Surrogate-model predictions for known or invented materials (not first-principles results):

ML-DFT-r2SCAN run on tetragonal Sc4Ca2P3O2 in I4/mmm, #139, neutral O vacancy (V(O)), oxygen-rich environment finished: defect formation energy = 6.67 eV
ML-r²SCAN+rVV10 run on glassy Ta–B–Al–O (16.1 at.% Ta, 15.4 at.% B, 2 at.% Al and 66.4 at.% O) (remark: a learned potential made the glass) finished: formation energy = -2.81 eV/atom